Values estimated by a neural network for materials that may not exist (not calculations):

[ML-r²SCAN] MgTa/a-SiO2 interface (remark: a learned potential made the glass): unrelaxed work of separation = 1.28 J/m²
[ML-r²SCAN] amorphous Si55Al33Sr12 oxide (remark: a learned potential made the glass): predicted gap with tail states = 4.50 eV